Surrogate-model predictions

| Formula | Symmetry | Case | Method | Remark | Result |
|---|---|---|---|---|---|
| SiC | F-43m | In migration by the vacancy mechanism, 3C, on C's site, paired with a vacancy of C, charge -2 | ML-predicted r2SCAN | - | migration barrier 5.11 eV |
| Si2N2O | Cmc21 | S on O's site next to interstitial Li | ML-estimated HSE06 | shallow levels aren't counted | transition level above valence band (+2/+1) 0.06 eV |
| w-aluminum nitride | - | H-Ti pair (Hᵢ–Ti_Al) | ML-HSE06 | - | binding energy (positive if they attract) (Ti_Al(-1) + H_i(-1) → Ti_Al–H_i(-2)) 0.02 eV |
| Al2O3 | C2/m | As migration by the vacancy mechanism, θ-phase, on O's site, paired with a vacancy of O, charge -1 | estimated r2SCAN | - | migration barrier 4.15 eV |
| magnesium oxide | Fm3̄m, No. 225 | H-Cr pair (Hᵢ–Crᵢ) | surrogate HSE06 | - | binding energy (positive if they attract) (Cr_i(+3) + H_i(+1) → Cr_i–H_i(+4)) -1.11 eV |
| monoclinic gallium oxide | - | N-Ti pair (Nᵢ–Ti_Ga) | estimated HSE06 | shallow levels aren't counted | transition level above valence band (+1/0) 1.96 eV |
| A-lanthanum oxide | - | Na-Cu pair (Naᵢ–Cuᵢ) | surrogate HSE06 | - | binding energy (positive if they attract) (Cu_i(-1) + Na_i(0) → Cu_i–Na_i(-1)) 0.31 eV |
| alpha-quartz SiO2 | P3221 | Fe on Si's site next to interstitial O | estimated HSE06 | shallow levels aren't counted | transition level above valence band (0/-1) 3.12 eV |
| alpha-quartz germanium dioxide | - | Zr-Te pair (Zr_Ge–Te_O) | ML-estimated HSE06 | - | binding energy (positive if they attract) (Fermi level at mid-gap) 0.2 eV |
| silicon-I | - | Si-Cu pair (Siᵢ–Cuᵢ) | ML-HSE06 | - | binding energy (positive if they attract) (Cu_i(+1) + Si_i(0) → Cu_i–Si_i(+1)) 0.86 eV |
| monoclinic hafnium oxide | - | Cd-C pair (Cd_Hf–C_Hf) | ML-HSE06 | shallow levels aren't counted | transition level above valence band (-2/-4) 4.58 eV |
| zinc-blende gallium arsenide | - | Li-Si pair (Liᵢ–Si_Ga) | surrogate HSE06 | - | binding energy (positive if they attract) (Si_Ga(+1) + Li_i(+1) → Si_Ga–Li_i(+2)) -0.38 eV |